Compound; Symmetry; Method; Estimated bandgap energy [eV]
Si5Sn10Ir3C18; P21/c; ML-r²SCAN+rVV10; 0.00
Ca5PtGa2; I4/mcm; ML-DFT (r2SCAN); 0.00
La3ScAs4; P2/c; ML-r²SCAN+rVV10; 0.00
ordered Al0.5Ga1.5Mo7Ir; R-3m; ML-DFT (r2SCAN); 0.00